Source of all values: a machine-learned model estimating the named method's output, not calculations or measurements. Some random noise has been added.

For the pairing energy (isolated neutral defects minus neutral pair, positive if bound) for the C_Te substitutional defect paired with Mo at a site normally held by Zn at nearest-neighbour distance in zinc-blende ZnTe, the ML-HSE06 value is about 3.0 eV.
The value we adopt for the ML-HSE06 defect binding energy (pair and separate parts all uncharged, positive means bound) of interstitial Ti next to the S_i defect in fluorite CaF2 is about 6.90 eV.
For substitutional As on the Si site with the Pt interstitial as its nearest neighbour in α-quartz SiO2, ML-HSE06 gives the pair stabilization energy (energy saved by combining two neutral defects into a neutral complex) as 3.3 eV.
For an extra C atom between lattice sites as a nearest neighbour of C on the O sublattice in hafnon, HfSiO4 (remark: all defects neutral), ML-HSE06 gives the defect-pair binding energy as about 4.1 eV.
ML-HSE06 | a vacancy on the Zn sublattice and an extra Au atom between lattice sites on neighbouring sites in crystalline InGaZnO4, with Ga and Zn ordered in rows | binding energy (separated minus paired, all defects neutral) | 4.16 eV
ML-HSE06 puts the binding energy for Bi substituting for O in the first coordination shell of the Mn_i defect in rutile SnO2 (remark: all defects neutral) at about 0.5 eV.
For reference, the ML-HSE06 pairing energy (isolated neutral defects minus neutral pair, positive if bound) for Se on the O sublattice immediately neighbouring one Fe atom in place of a host Al atom in α-Al2O3 is about 1.9 eV.
With the ML-HSE06 functional, the defect binding energy (pair and separate parts all uncharged, positive means bound) for the nearest-neighbour pair of H on the O sublattice and the B_In substitutional defect in bixbyite In2O3 works out to about 0.6 eV.
Note on a single Cu atom replacing Mo as a nearest neighbour of Sb occupying one Mo site in bulk 2H-MoS2 (remark: all defects neutral): pairwise binding energy with ML-HSE06 is 0.97 eV.
This section concerns O on the Se sublattice and an added O atom on top of the layer in adjacent positions in the monolayer MoSe2 lattice, whose neutral-pair binding energy (positive when the pair is more stable than its separate neutral parts) in ML-HSE06 is 0.4 eV.
